Estimates for ideal, clean interfaces

With ML-r2SCAN+rVV10, we obtain for W₂C(101) [Pbcn] covered by NbN(101̄0) [P6̄m2] a work of interfacial separation of 3.65 J/m2.

With ML-r2SCAN+rVV10, we obtain for the V(110)/rock salt-structured LiCl(001) interface (remark: this method failed a lab check: a work of adhesion's change between two substrates) a work of separation (WoS) of 0.46 J/m2.

With ML-r2SCAN+rVV10, we obtain for BaO₂(001) [I4/mmm] covered by Ca₃WO₆(101̄) [P2₁/c] a work of interfacial separation of 0.78 J/m2.

With ML-r2SCAN+rVV10, we obtain for Fm-3m Li3Sb(111) on Pnma Sr2Si(010) a work of interfacial separation of 0.91 J/m2.

With ML-r2SCAN+rVV10, we obtain for Pm-3m TmAu(110) on P6/mmm AlB2(10-12) a work of interfacial separation of 2.71 J/m2.

Calculations on SrTl(111) [Pm3̄m] covered by Sn(100) [I4₁/amd] with ML-r2SCAN+rVV10 yield a work of interfacial separation of 1.29 J/m2.

With ML-r2SCAN+rVV10, we obtain for Pm-3m ScRh3(111) on P-4m2 HgCdTe2(001) [zincblende (100)] (remark: this method failed a lab check: work of separation) a work of interfacial separation of 1.79 J/m2.

With ML-r2SCAN+rVV10, we obtain for P63/mmc Mo2GaC(0001) on Amm2 BaTiO3(100) (remark: this method failed a lab check: work of separation) a work of interfacial separation of 2.69 J/m2.

With ML-r2SCAN+rVV10, we obtain for AgMg(110) on HfO2(001) (tetragonal zirconia structure) (remark: this method failed a lab check: a work of adhesion's change between two substrates) a work of separation (WoS) of 1.05 J/m2.

Calculations on Pm-3m PrMg(111) on R-3m NiBr2(0001) with ML-r2SCAN+rVV10 (remark: this method failed a lab check: work of separation) yield a work of interfacial separation of 1.08 J/m2.

With ML-r2SCAN+rVV10, we obtain for Cs₂O(0001) [R3̄m] covered by BeSe(111)A [F4̄3m] a work of interfacial separation of 0.43 J/m2.

Calculations on BeO(112̄0) [P6₃mc] covered by AuSn(101̄1) [P6₃/mmc] with ML-r2SCAN+rVV10 (remark: this method failed a lab check: work of separation) yield a work of interfacial separation of 0.48 J/m2.

Calculations on LiH(100) [Fm3̄m] covered by LaS(100) [Fm3̄m] with ML-r2SCAN+rVV10 (remark: this method failed a lab check: work of separation) yield a work of interfacial separation of 0.34 J/m2.

With ML-r2SCAN+rVV10, we obtain for Co(0001) on O-ended PdCoO2(0001) (delafossite structure) (remark: this method has passed no lab check, and failed one on pairs that react) a work of separation (WoS) of 3.41 J/m2.

With ML-r2SCAN+rVV10, we obtain for P63/mmc Ru(10-10) on Pnma ZrPtGe(001) a work of interfacial separation of 4.24 J/m2.

Calculations on Cmcm HfGe2(010) on P63/mmc Cr2AlC(0001) with ML-r2SCAN+rVV10 yield a work of interfacial separation of 4.25 J/m2.